Estimates for ideal, clean interfaces

We ran ML-estimated r2SCAN+rVV10 on the SiC(10−10) (4H structure)/Pt3Sn(111) interface (remark: this method failed its lab check) and found that its W_sep is 3.42 J m⁻².